* Ag2MgSiSe4 (space group I-4): ML-DFT-r2SCAN static dielectric constant 8.6
* Sn₂CaBa (space group R-3m): ML-DFT-r2SCAN G-modulus 20.6 GPa